These calculated values have been blurred a little, so none is exact

* polar orthorhombic HfO2, Sc_Hf–V_Hf pair carrying total charge -5: approximate r2SCAN (remark: The guest and the vacancy have formal charges of one sign, so they may repel, and be kept together only by the definition; The r2SCAN search in 96 sites also met a path whose top is at only about 2.2 eV) migration barrier (along [0 0 1]) 2.41 eV